Values estimated by a neural network for known or invented materials.

ML-HSE06 run on tetragonal ordered Ga0.75Al0.25P (I-42m), point defect Si(Al) (remark: further charges may be stable) finished: transition level above valence band (+1/0) = 2.26 eV
ML-r²SCAN+rVV10 run on NiGe(001) (Pnma)/RuP2(101) (Pnnm) junction, coincidence cell 2 (remark: this method failed a lab check) finished: work of separation = 2.51 J/m²
ML-r²SCAN+D3 run on amorphous As39Se28Ga12Te11Si10 (remark: a learned potential made the glass) finished: formation energy = -0.14 eV/atom
ML-r²SCAN+rVV10 with HSE06 band edges run on Rb2KAg3P2 (R-3m), Sr on K's site, in the growth that favours it most (remark: further charges may be stable) finished: formation energy with Fermi level in mid gap = 0.52 eV
ML-r²SCAN+rVV10 run on BeTe(110) (F-43m)/FePt(101) (P4/mmm) junction (remark: this method failed a lab check) finished: work of separation = 1.74 J/m²
ML-r²SCAN run on BeRh2S4 (Fd-3m) finished: bulk modulus = 119 GPa
ML-r²SCAN+rVV10 run on trigonal YSc2Sb3P6 (P-3m1) (remark: without LO-TO splitting) finished: highest zone-center phonon frequency = 361 cm⁻¹
ML-r²SCAN run on RbAu (Pm-3m) finished: electronic permittivity = 5.99
ML-r²SCAN with HSE06 band edges run on orthorhombic CaGe2O5, point defect Sb(Ge) (remark: further charges may be stable) finished: transition level above valence band (+1/0) = 4.40 eV
ML-r²SCAN run on orthorhombic Ca2Fe3Si4 (Cmcm), (001)-oriented surface finished: work function = 3.49 eV
ML-r²SCAN+rVV10 with HSE06 band edges run on Cu3Au(111) on LaGaO3(100) (orthorhombic perovskite structure) finished: electron barrier = 2.19 eV
ML-r²SCAN+rVV10 with HSE06 band edges run on film of ZnTe(110) (F-43m) on NaF(100) (Fm-3m) finished: valence offset (film less substrate) = 4.22 eV